Surrogate-model predictions

compound; theory; remark; work of separation [J/m²]
Fm-3m Au(111) on Fd-3m HfMo2(110); estimated r2SCAN+rVV10; -; 4.2
Cmcm scandium digermanide (021) on top of Fm-3m aluminum(100); estimated r2SCAN+rVV10; -; 1.8
AgMg(110)/sodium tantalate (001); estimated r2SCAN+rVV10; this method failed a lab check: a work of adhesion's change between two substrates; 1
Pmc2_1 InGaN2(010) [wurtzite (10-10)] on top of I-42d silica(001); estimated r2SCAN+rVV10; -; 1.7
P6_3/mcm Y5Si3(10-10) on top of Pm-3m YAg(110); estimated r2SCAN+rVV10; -; 2.4
Pm-3m HoTl(110) on top of F-43m boron phosphide (110); estimated r2SCAN+rVV10; this method failed a lab check: work of separation; 2.2
R-3m Bi2Te2S(0001) on Fm-3m PbF2(111); estimated r2SCAN+rVV10; -; 0.3
lanthanum(001)/lead(II) oxide (001); estimated r2SCAN+rVV10; this method failed a lab check: a work of adhesion's change between two substrates; 0.7
C2/m Pt3Si(10-1) on Pm-3m Ti3AlN(110); estimated r2SCAN+rVV10; -; 5.1
Pm-3m HfRu(100) on top of Pm-3m ErMg(111); estimated r2SCAN+rVV10; -; 4
Cmcm barium zinc oxysulfide (010) on top of Fddd RuAl2(001); estimated r2SCAN+rVV10; -; 0.9
P-6m2 tungsten carbide (10-10) on top of C2/m titanium monoxide (201); estimated r2SCAN+rVV10; -; 4.2
cadmium(0001)/zinc blende-structured boron nitride (110); estimated r2SCAN+rVV10; this method failed its lab check; 0.6
R-3m bismuth(0001) on top of Fm-3m cadmium fluoride (110); estimated r2SCAN+rVV10; this method failed a lab check: work of separation; 0.5
Cmcm InBr(010) on Fm-3m PbS(110); estimated r2SCAN+rVV10; -; 0.4
Fm-3m Co2MnGa(110) on top of Fd-3m LaPt2(110); estimated r2SCAN+rVV10; -; 3.3